# Output of a DFT surrogate for known or invented materials

crystal & theory & result \\
\hline
P4/nmm LaCuOSe(100)/P4/nmm BaHCl(001) heterointerface & ML-r²SCAN+rVV10 with HSE06 band edges & valence band offset ΔE$_{v}$ (positive if lower in BaHCl) 2.00 eV \\
Pnma PbCl2(001) on Aea2 Si2CN4(100) & ML-r²SCAN+rVV10 with HSE06 band edges & valence band offset ΔE$_{v}$ (positive if lower in Si$_{2}$CN$_{4}$) -0.70 eV \\